Approximate values from a learned model for known or invented materials:

ML HfSe2 on an Au(111) electrode by ML-r2SCAN+rVV10 -> unrelaxed work of separation 0.58 J/m²
GaIn2 [I4/mcm] by ML-r2SCAN meta-GGA -> bulk modulus 46.4 GPa
K3P2Pt [C2/c], (0 0 1) face by ML-r2SCAN+rVV10 -> work function 1.72 eV
Sb2SSe2 [R-3m], (10-14) surface, from the bulk band edges by ML-HSE06 hybrid DFT -> ionization energy 4.75 eV
IrCu on a-HfO2 by ML-r2SCAN meta-GGA (remark: a learned potential made the glass) -> unrelaxed work of separation 1.73 J/m²
InGaAs (In content 37.5%)/GaP interface on In0.625Ga0.375P(001) by ML-HSE06 with spin–orbit coupling (remark: this method failed a lab check) -> electron barrier from the first layer into the second 0.35 eV
Ga0.51Si0.33Sr0.16O1.58 glass by ML-HSE06 hybrid DFT (remark: a learned potential made the glass) -> predicted gap with tail states 4.80 eV
Bi6FrS19Sb2 [P-1], T/K = 300 by ML-r2SCAN+rVV10 -> isotopically pure lattice thermal conductivity 0.63 W/(m K)
monoclinic Al2O3(100) with a TiAl3(112) overlayer by ML-r2SCAN+rVV10 with HSE06 band edges (remark: this method failed a lab check) -> electron barrier 2.21 eV
C8La8Ru3 [C2/m] by ML-r2SCAN meta-GGA -> predicted band gap 0.00 eV
AuCu on Ge(001) by ML-r2SCAN meta-GGA -> interface energy 0.71 J/m²
Cr4N4Y [C2/m] by ML-r2SCAN meta-GGA -> bulk modulus 161 GPa
C9H9N5O [P-1], (0 1 1) face by ML-RPBE -> adsorption energy of N by RPBE 2.36 eV
Zr3Y on a-SiO2 by ML-r2SCAN meta-GGA (remark: a learned potential made the glass) -> unrelaxed work of separation 3.06 J/m²
S0.45Se0.42Sr0.13 glass by ML-r2SCAN with HSE06's shift (remark: a learned potential made the glass; this method failed a lab check) -> predicted Tauc gap 1.83 eV
GaAsSb (Sb content 50%)/GaAsSb (Sb content 6.25%) interface on InP(001) by ML-HSE06 with spin–orbit coupling (remark: this method failed a lab check) -> hole barrier from the first layer into the second 0.15 eV